Please note that all values here are machine-learned estimates of the indicated method's results, not actual calculations or measurements. Some random noise has been added.

For a cluster of one Te and two In substituted next to a vacancy in Si, the full dissociation energy (cost of separating the cluster into a vacancy and individual dopants, all neutral) at the ML-HSE level of theory is 6.6 eV.
According to ML-r2SCAN+rVV10, the relaxed work of separation (impurity left on the energetically preferred surface) for the antimony(0001)/Hf-terminated aluminium diboride-type hafnium diboride (0001) junction incorporating an amount of sulfur equivalent to 1 ML (remark: this method has passed no lab check, and failed one on pairs that react) equals 0.4 J m⁻².
The predicted stepwise interstitial binding energy for one niobium atom in an interstitial position held at the dopant-decorated vacancy Zn4V in diamond cubic elemental silicon (remark: all defects neutral), using ML-HSE, is 2.2 eV.
The value we adopt for the ML-HSE pairing energy for neutral pair from neutral constituents (positive = bound) of carbon substituting for germanium paired with ruthenium substituting for silicon in zincblende Si0.5Ge0.5 (F-43m, cubic, chemically ordered alloy) is 0.16 eV.
The ML-HSE prediction for the binding energy of the complex (neutral pair from neutral constituents, energy cost of separating the pair) of Ba on Ge's site next to Sc on Ge's site in alpha-quartz GeO2 (P3121) is 1.4 eV.
For Fe on Y's site next to Si on O's site in cubic Y2O3 (Ia-3), we find the ML-HSE complex binding energy (positive means attraction) for neutral pair from neutral constituents to be about 3.2 eV.
